{"compound": "CrVO4-type TlPO4(0 1 1)", "method": "ML-r2SCAN+rVV10", "IP [eV]": 8.00}
{"compound": "alpha-BaSn(PO4)2", "system": "Cl atom occupying an O lattice site", "method": "ML-HSE06", "remark": "further charges may be stable", "(0/−) charge transition level above the VBM [eV]": 4.57}
{"compound": "non-crystalline Zn0.81Ge0.19O1.19", "method": "ML-r2SCAN+rVV10", "remark": "a learned potential made the glass", "E [GPa]": 85}
{"compound": "CuB10Pt26C31", "space_group": "P21", "method": "ML-r2SCAN", "estimated bandgap energy [eV]": 0.00}